formula & symmetry & system & functional & remark & result \\
\hline
amorphous S$_{0.53}$Ge$_{0.27}$Si$_{0.2}$ & - & - & an ML model of a learned potential & - & density ρ 2.46 g/cm³ \\
Al12 C3 N20 Si9 & P$\bar{1}$ & - & ML-r²SCAN & - & bulk modulus B 219 GPa \\
ZnCdSe (Zn content 18.75%)/InP interface (substrate: In$_{0.045}$Ga$_{0.955}$As(001)) & - & - & ML-HSE06 + SOC & this method failed a lab check & valence band offset E$_{v}$(Zn$_{0.1875}$Cd$_{0.8125}$Se) − E$_{v}$(InP) -0.30 eV \\
(010) Cs1 F15 Fe3 Zr2 surface & C2/m & from the bulk band edges & ML-r²SCAN+U & - & E$_{vac}$ − E$_{VBM}$ 5.22 eV \\
HfW2 on O-terminated diamond(001) & - & - & ML-r²SCAN with HSE06 band edges & this method failed a lab check & E$_{c}$ − E$_{F}$ at the interface 3.28 eV \\
In1 Sc3 Zr4 & Amm2 & - & ML-r²SCAN & - & predicted bandgap energy 0.00 eV \\
amorphous silicon yttrium oxynitride (Si$_{0.89}$Y$_{0.11}$O$_{1.463}$N$_{0.321}$) & - & - & ML-HSE06 & a learned potential made the glass & predicted band gap including tail states 4.83 eV \\
amorphous La$_{0.73}$Al$_{0.18}$Si$_{0.09}$O$_{1.55}$ & - & - & ML-r²SCAN+rVV10 & a learned potential made the glass & density ρ 5.60 g/cm³ \\
Ge2 Ru1 Y1 & Immm & - & ML-r²SCAN & - & predicted bandgap energy 0.00 eV \\
Te3O8(OH)2 & P-1 & (011) surface & ML-r²SCAN & - & E$_{vac}$ − E$_{VBM}$ 7.91 eV \\
F10 Pb3 Rb1 & Fm$\bar{3}$m & at T = 300 K & ML-r²SCAN & - & lattice contribution to thermal conductivity in the isotopically pure limit 0.76 W/m-K \\
Si2 Tb1 Zn1 & P4/nmm & - & ML-r²SCAN & - & plasma frequency 4.66 eV \\
Mo1 P1 Pd4 Pt1 & Pmm2 & - & ML-r²SCAN & - & formation enthalpy -0.31 eV/atom \\
amorphous silicon calcium boron oxynitride (Si$_{0.5}$Ca$_{0.27}$B$_{0.23}$O$_{1.319}$N$_{0.197}$) & - & - & ML-r²SCAN+rVV10 & a learned potential made the glass & density ρ 2.56 g/cm³ \\
crystalline RuAlC2 on amorphous Al2O3 & - & - & ML-r²SCAN & a learned potential made the glass; this method failed a lab check & WF_eff 3.86 eV \\
Cd2 Mg1 Sb4 Zn1 & P$\bar{1}$ & - & ML-r²SCAN & - & bulk modulus B 44.1 GPa \\